# Values estimated by a neural network (not simulated directly)

InAs0.5P0.5/In0.4375Al0.4375Ga0.125As0.1875P0.8125 heterojunction grown on InP(001) / ML-HSE06+SOC (remark: this method failed a lab check) / electron barrier from the first layer into the second: 0.62 eV
Fe3Si on InGaAs2(001) / ML-DFT (r2SCAN) / interface energy: 1.96 J/m²
AcAsO3 [P21/c] / ML-DFT (r2SCAN) / static permittivity: 12.6
YGeP [Cmcm] / ML-r2SCAN+rVV10 / predicted band gap: 0.00 eV
amorphous Fe0.82Zr0.18 / ML-DFT (r2SCAN) (remark: a learned potential made the glass) / formation energy: 0.06 eV/atom
Tl(NH3)3F3 [P21/c] / ML-r2SCAN+U+rVV10 / predicted band gap: 3.39 eV
Sc8FePt23 [P4/mmm] / ML-DFT (PBEsol) / bulk modulus: 225 GPa
HfSe2 [P-3m1], V on Hf's site / ML-r2SCAN+rVV10 with HSE06 band edges (remark: further charges may be stable) / transition level above valence band (0/-1): 0.32 eV
crystalline HfTl/a-HfO2, with 2 O/nm² at the interface / ML-DFT (r2SCAN) (remark: a learned potential made the glass; this method failed a lab check) / effective work function: 3.66 eV
Fe3InY2 [P6/mmm], (30-31) surface / ML-DFT (r2SCAN) / work function: 3.46 eV
β-Al0.25In0.25Ga1.5O3/β-AlIn0.25Ga0.75O3 on β-In0.5Ga1.5O3(010) / an ML model of a dielectric-dependent hybrid+SOC (remark: this method failed a lab check) / electron barrier from the first layer into the second: 0.57 eV
AlAs/GaAs0.8125Sb0.1875 on Si0.28125Ge0.71875(110) / ML-HSE06+SOC (remark: this method failed a lab check) / hole barrier from the first layer into the second: -0.93 eV
CaLuLiTe3 [R3m] / an ML model of an optimally tuned hybrid with spin-orbit coupling / predicted band gap: 1.98 eV
Rb2RuO4 [Pnma], (001) surface plane, from the bulk band edges / ML-hybrid DFT (HSE06) / ionization energy: 4.71 eV
Al2CS [Pm] / ML-rev-vdW-DF2 / predicted band gap: 1.79 eV
rhombohedral CdCN2(01-12)/cubic Si(110) junction, fit 4 / ML-r2SCAN+rVV10 with HSE06 band edges / valence offset (film less substrate): -1.53 eV
ζ-Fe2N-type W2C(010) deposited on rhombohedral Ba3Nb2O8(0001) / ML-r2SCAN+rVV10 with HSE06 band edges (remark: this method failed a lab check) / electron barrier: 1.06 eV
HfGe7O16 [Fmmm] / ML-DFT (r2SCAN) (remark: without LO-TO splitting) / top optical phonon: 855 cm-1
TiNi2Ga [Pmmn] / ML-DFT (r2SCAN) / bulk modulus: 182 GPa
CeCrCdSiRu2 [P4/mmm] / ML-DFT (r2SCAN) / energy of formation: -0.42 eV/atom
Zr13Ge3 [Pm-3m], Zr vacancy migration, path: the easiest / ML-r2SCAN on a learned potential's paths / migration barrier: 0.50 eV
M-GdNbO4(110)/rhombohedral Al2O3(01-12) junction / ML-r2SCAN+rVV10 with HSE06 band edges (remark: 4f levels left out) / valence offset (film less substrate): 0.15 eV
BeGa2GeN4 [I-42m] / ML-DFT (r2SCAN) / electronic permittivity by r2SCAN: 5.23
a-Mg0.6Tb0.4O1.2/GaN / ML-r2SCAN with hybrid band edges (remark: a learned potential made the glass; this method failed a lab check; 4f levels left out) / electron barrier: 1.09 eV